1. amorphous B2O3 on monolayer WSe2: ML-r2SCAN with hybrid band edges (remark: a learned potential made the glass; this method failed a lab check) electron tunneling barrier 2.89 eV